| Compound | Space group | System | Theory | Remark | Result |
|---|---|---|---|---|---|
| InV7O19 | P-6c2 | interstitial Co | an ML model of the study of a defect (r²SCAN, against HSE06's band edges) | further charges may be stable | energy of formation of the defect with the Fermi energy at the gap centre, in the growth limit that favours it -0.7 eV |
| Zr<sub>6</sub>Nb<sub>2</sub>Sb<sub>2</sub>Ir<sub>4</sub>Rh<sub>3</sub> | Pmma | - | ML-r²SCAN+rVV10 | - | shear modulus μ 70 GPa |
| Cs<sub>3</sub>RbPb<sub>2</sub>I<sub>4</sub>Br<sub>8</sub> | Cm | - | ML-r²SCAN+rVV10 | - | m<sub>h</sub>* 1.2 m₀ |
| Rb<sub>2</sub>NaSbSe<sub>4</sub> | I-42m | - | ML-DFT-r2SCAN | - | ε<sub>elec</sub> from r2SCAN 4.4 |
| Mg2SnP2Se | I-4m2 | - | ML-DFT-r2SCAN | - | incompressibility 58 GPa |
| non-crystalline lead-germanium-sulfur (75 at.% Pb, 13 at.% Ge and 12 at.% S) | - | - | ML-r²SCAN+rVV10 | a learned potential made the glass | gravimetric density 7.8 g/cc |
| Rb<sub>2</sub>O(100) grown on CdZnTe<sub>2</sub>(100) [zincblende (110)] | - | - | ML-r²SCAN+rVV10 | this method failed a lab check | separation work 0.3 J/m² |
| (001) VNiGe surface | P4/nmm | - | ML-DFT-r2SCAN | - | γ<sub>surf</sub> 1.7 J/m² |